Estimated by a model fitted to DFT

estimated HSE06 run on Si-I, (Sb_Si–Ag_Si) defect complex finished: binding energy (positive if they attract) (Ag_Si(-1) + Sb_Si(+1) → Ag_Si–Sb_Si(0)) = 0.76 eV
surrogate HSE06 run on monoclinic HfO2 [P21/c], (Fe_i–F_O) defect complex finished: binding energy (positive if they attract) (Fermi level at mid-gap) = -0.17 eV
surrogate HSE06 run on rhombohedral LaAlO3, (Ga_Al–As_La) defect complex finished: binding energy (positive if they attract) (Fermi level at the conduction band's bottom) = 0.09 eV
ML-predicted HSE06 run on 4H-SiC, (Fe_i–S_C) defect complex finished: binding energy (positive if they attract) (between neutral defects) = 0.57 eV
surrogate HSE06 run on β-Si3N4, (O_N–Al_Si) defect complex finished: binding energy (positive if they attract) (Fermi level at the valence band's top) = 0.7 eV
ML-estimated HSE06 run on wurtzite AlN [P63mc], (Ti_Al–Se_N) defect complex finished: binding energy (positive if they attract) (Se_N(+1) + Ti_Al(-1) → Se_N–Ti_Al(0)) = 1.4 eV
ML-predicted HSE06 run on C [Fd-3m], Sr on C's site next to a vacancy of C finished: binding energy (positive if they attract) (Sr_C(+2) + v_C(0) → Sr_C–v_C(+2)) = 9.38 eV
ML-predicted HSE06 run on monoclinic InGaZnO4 [P2/m], (Si_Ga–Mg_In) defect complex, atomically ordered alloy finished: binding energy (positive if they attract) (between neutral defects) = 2.86 eV
ML-estimated HSE06 run on low quartz (SiO2), (Si_i–Be_i) defect complex finished: binding energy (positive if they attract) (Fermi level at the valence band's top) = -2.77 eV
estimated HSE06 run on beta-Ga2O3 [C2/m], N on O's site next to Se on O's site finished: binding energy (positive if they attract) (N_O(-1) + Se_O(0) → N_O–Se_O(-1)) = 0.06 eV
ML-predicted HSE06 run on alpha-quartz GeO2 [P3121], (Y_Ge–C_O) defect complex finished: binding energy (positive if they attract) (C_O(0) + Y_Ge(-1) → C_O–Y_Ge(-1)) = -0.27 eV
surrogate HSE06 run on monoclinic ZrO2 [P21/c], Mo on Zr's site next to interstitial O finished: binding energy (positive if they attract) (Mo_Zr(+1) + O_i(-2) → Mo_Zr–O_i(-1)) = 0.63 eV
ML-predicted HSE06 run on wurtzite GaN [P63mc], F on N's site next to S on N's site finished: binding energy (positive if they attract) (F_N(0) + S_N(+1) → F_N–S_N(+1)) = 0.69 eV
ML-estimated HSE06 run on cubic MgO [Fm-3m], (Te_O–Sb_Mg) defect complex finished: binding energy (positive if they attract) (between neutral defects) = 0.76 eV
ML-predicted HSE06 run on CuAu-I ordered InGaAs2, (Mn_i–Al_In) defect complex, atomically ordered alloy finished: binding energy (positive if they attract) (Al_In(0) + Mn_i(0) → Al_In–Mn_i(0)) = 0.13 eV
surrogate HSE06 run on ZB InP, (Na_In–Li_In) defect complex finished: binding energy (positive if they attract) (between neutral defects) = 1.04 eV